# Values estimated by a neural network for materials that may not exist

We ran ML-r²SCAN on Al2SF4 (#166) and found that its F_vib including zero-point energy at 1000 K is -215 meV per atom.
We ran ML-r²SCAN on MnZnS2 (#115) and found that its F_vib including zero-point energy at 1000 K is -353 meV per atom.
We ran ML-r²SCAN on GaTe (#194) and found that its F_vib including zero-point energy at 1000 K is -472 meV per atom.
When Pd3Mn2K3Cs7S10 (#1) is calculated with ML-r²SCAN, the F_vib including zero-point energy at 1000 K is -481 meV per atom.
When Ti9In4C6 (P-3m1) is calculated with ML-r²SCAN, the F_vib including zero-point energy at 1000 K is -232 meV per atom.
We ran ML-r²SCAN on VC (#225) and found that its F_vib including zero-point energy at 1000 K is -155 meV per atom.
We ran ML-r²SCAN on SrP2O6 (C2/m) and found that its F_vib including zero-point energy at 1000 K is -158 meV per atom.
We ran ML-r²SCAN on LaMg2Ag9 (P63/mmc) and found that its F_vib including zero-point energy at 1000 K is -497 meV per atom.
We ran ML-r²SCAN on Cr3FeP3F22 (P3121) and found that its F_vib including zero-point energy at 1000 K is -227 meV per atom.
We ran ML-r²SCAN on Ga3Ru (Fm-3m) and found that its F_vib including zero-point energy at 1000 K is -427 meV per atom.
When GaZn3Li3As4 (#215) is calculated with ML-r²SCAN, the F_vib including zero-point energy at 1000 K is -369 meV per atom.
When TiCs2Br2F4 (#8) is calculated with ML-r2SCAN+rVV10, the F_vib including zero-point energy at 1000 K is -439 meV per atom.
We ran ML-r2SCAN+U+rVV10 on PoPdO4 (C2/m) and found that its F_vib including zero-point energy at 1000 K is -223 meV per atom.
When AlNa3S3 (#14) is calculated with ML-r²SCAN, the F_vib including zero-point energy at 1000 K is -364 meV per atom.
When potassium electro-sodalite (Al3K4Si3O12) is calculated with ML-r²SCAN, the F_vib including zero-point energy at 1000 K is -194 meV per atom.
When LaRbSiS4 (#19) is calculated with ML-r2SCAN+rVV10, the F_vib including zero-point energy at 1000 K is -371 meV per atom.